Cs2AgAlCl6 in C2/m was studied in ML-r2SCAN, where its density ρ equals 3.6 g/cm3.
Within ML-r2SCAN, PdAu6Al in Amm2 is found to have a predicted E_gap with SO coupling of 0.0 eV.
SrZnSnO4 in Imma was studied in ML-r2SCAN, where its E-modulus equals 89 GPa.
Within ML-r2SCAN, VB64Si63 in Pm-3m is found to have a density ρ of 3.0 g/cm3.
Within ML-r2SCAN+U, Li4CoGeO6 in P3m1 is found to have a net magnetization of 0.01 T.
Nb6PtIn in Pm-3 was studied in ML-r2SCAN, where its interband ε_2 averaged over 800–2500 nm equals 62.
Within ML-r2SCAN+rVV10 shifted to the HSE06 gap, PaBr4F in I4/m is found to have an Abbe number of 13.
Sb on O's site in Cr4WO12 in C2/c was studied in ML-r2SCAN, against HSE06's band edges, where its depth of the defect's deepest level from the nearer band edge equals 1.1 eV.
Rb2HgPdBr6 in I4/mmm was studied in ML-r2SCAN+rVV10, where its V/N equals 32 Å^3/atom.
In3Zn4Au2 in C2/m was studied in ML-r2SCAN, where its elastic stiffness constant C13 equals 53 GPa.
Within ML-r2SCAN, HfPdAu2 in Pmmn is found to have a bulk modulus of elasticity of 177 GPa.
Sc12Co23Ni23 in Fm-3m was studied in ML-r2SCAN, where its unsigned degree of spin polarisation at E_F equals 51 %.
Pd2N in Pmn21 was studied in ML-r2SCAN, where its V/N equals 13 Å^3/atom.
Within ML-r2SCAN+rVV10, H17S12N3O7 in Cmm2 is found to have a m*_DOS,h of 7 m_0.
Na4AgAu in I422 was studied in ML-r2SCAN, where its predicted E_gap with SO coupling equals 0.0 eV.
Within ML-r2SCAN, MnVNi2Al4 in R-3m is found to have a site magnetic moment (max.) of 3.2 μ_B.